Properties predicted by machine learning for possibly hypothetical materials

1. amorphous tellurium silicon aluminum oxide (Al/(Te+Si+Al) = 0.22, Si/(Te+Si+Al) = 0.21): ML-DFT (r2SCAN) (remark: a learned potential made the glass) static dielectric constant 11.9
2. amorphous Al80Y17Zr3 oxide: ML-DFT (r2SCAN) (remark: a learned potential made the glass) static dielectric constant 10.6
3. amorphous Al40Ta39Zr21 oxide: ML-DFT (r2SCAN) (remark: a learned potential made the glass) static dielectric constant 15.1
4. a-HfSiAlON (14.6 at.% Hf, 12.9 at.% Si, 12.9 at.% Al, 29.8 at.% O and 29.8 at.% N): ML-DFT (r2SCAN) (remark: a learned potential made the glass) static dielectric constant 13.5
5. a-Ti-Zr-O (cation ratio Ti:Zr = 72:28): ML-DFT (r2SCAN) (remark: a learned potential made the glass) static dielectric constant 29.2
6. a-H-C-Zr (37 at.% C and 23 at.% Zr, balance H, 1.795 g/cm3): ML-DFT (r2SCAN) (remark: a learned potential made the glass) static dielectric constant 13.0
7. amorphous aluminum niobium oxide (Al₀.₈₈Nb₀.₁₂O₁.₆₂): ML-DFT (r2SCAN) (remark: a learned potential made the glass) static dielectric constant 10.3
8. amorphous La50Zr25In25 oxide: ML-DFT (r2SCAN) (remark: a learned potential made the glass) static dielectric constant 23.0
9. amorphous silicon aluminum zinc oxide (Si₀.₈₁Al₀.₁₆Zn₀.₀₃O₁.₈₉): ML-DFT (r2SCAN) (remark: a learned potential made the glass) static dielectric constant 4.31
10. amorphous Si56Sb44 oxide: ML-DFT (r2SCAN) (remark: a learned potential made the glass) static dielectric constant 7.48
11. amorphous As12Ge18Sb31Te39: ML-DFT (r2SCAN) (remark: a learned potential made the glass) static dielectric constant 37.1
12. a-HfLuON (25.7 at.% Hf, 15.1 at.% Lu, 29.6 at.% O and 29.6 at.% N): ML-DFT (r2SCAN) (remark: a learned potential made the glass) static dielectric constant 22.1
13. amorphous aluminum gallium titanium oxide (Ga/(Al+Ga+Ti) = 0.16, Ti/(Al+Ga+Ti) = 0.13): ML-DFT (r2SCAN) (remark: a learned potential made the glass) static dielectric constant 10.7
14. amorphous In70Si22Ge8 oxide: ML-DFT (r2SCAN) (remark: a learned potential made the glass) static dielectric constant 12.6
15. a-TiON (37.9 at.% Ti, 34.8 at.% O and 27.3 at.% N): ML-DFT (r2SCAN) (remark: a learned potential made the glass) static dielectric constant 36.6
16. amorphous Sr56Sb44 oxide: ML-DFT (r2SCAN) (remark: a learned potential made the glass) static dielectric constant 12.8
17. a-Se-Ga-Si-Ge (13 at.% Ga, 9 at.% Si and 7 at.% Ge, balance Se): ML-DFT (r2SCAN) (remark: a learned potential made the glass) static dielectric constant 8.7
18. amorphous tin zinc silicon oxide (Zn/(Sn+Zn+Si) = 0.32, Si/(Sn+Zn+Si) = 0.15): ML-DFT (r2SCAN) (remark: a learned potential made the glass) static dielectric constant 12.8
19. a-Se-Te-In (27 at.% Te and 10 at.% In, balance Se): ML-DFT (r2SCAN) (remark: a learned potential made the glass) static dielectric constant 20.9
20. amorphous silicon boron bismuth oxide (B/(Si+B+Bi) = 0.27, Bi/(Si+B+Bi) = 0.19): ML-DFT (r2SCAN) (remark: a learned potential made the glass) static dielectric constant 6.18
21. amorphous As46Ge13P7Te34: ML-DFT (r2SCAN) (remark: a learned potential made the glass) static dielectric constant 20.7
22. amorphous Ta65Al22Pd13 oxide: ML-DFT (r2SCAN) (remark: a learned potential made the glass) static dielectric constant 15.2
23. a-Se-As-Ga (27 at.% As and 25 at.% Ga, balance Se): ML-DFT (r2SCAN) (remark: a learned potential made the glass) static dielectric constant 12.6
24. a-SiAlCaON (18.1 at.% Si, 16.6 at.% Al, 3 at.% Ca, 58.5 at.% O and 3.7 at.% N): ML-DFT (r2SCAN) (remark: a learned potential made the glass) static dielectric constant 6.49